Estimates, from a fitted model

# ML-estimated highest phonon frequency [cm-1]; ML-estimated formation enthalpy per atom [eV/atom]; ML-estimated Young's modulus [GPa]
Ni0.513Fe1.8465B0.6155O4 is 1071 -1.85 184
ZrCdF6 is 632 -3.42 44.2
As8Ga3In3Zn3 is 261 -0.33 88
Cr7Se4 is 275 -0.41 93
CrGeSbO6 is 801 -1.95 284
Ca2CuO6W is 866 -2.53 169
CuH2Mo2O8 is 2022 -1.61 66
Cs2LiMn(SN)6 is 1428 -0.21 21.5